Estimates, from a fitted model

Columns: ML-estimated band gap [electronvolts]; ML-estimated characteristic Debye temperature [kelvin]
CoS0.266O1.064 = 1.80, 451
Er0.3La0.7NbO4 = 4.44, 386
CrSi0.68Ge0.32Te3 (R-3, no. 148) = 0.34, 217
Ba2CrSbS6 = 1.42, 238
AlSeO14 = 4.07, 262
Zr2Tl3AuSe12 = 1.00, 164
Ba2MgSO6 (Fm-3m) = 5.27, 465
Zr0.79Sn0.21S3 = 1.81, 271
Cs0.3Rb0.7SbTe2 = 0.58, 134
Na4SrF6 = 10.25, 409
K3BAs2 = 1.96, 181
Bi1.19Sb0.81Te2S = 0.30, 176
Lu0.19Er0.81VO4 = 3.69, 417
Hg3(OI)2 = 2.21, 109
Na1.95Tl0.05Gd2Ge3O10 = 4.69, 398
Mg4P2O9 = 8.04, 668
NaZn2BCl2O3 (R32, no. 155) = 6.22, 265
Ca2BrN = 3.05, 370
Ba3Ta2Se8.25S0.75 = 1.38, 174
V5H7AuO4 (P21/c) = 0.90, 475
Ag2Li5B7O14 = 4.16, 477
RbGeAuS3 = 2.48, 155
InGa3S = 0.84, 216
CuBi(PS3)2 = 1.48, 233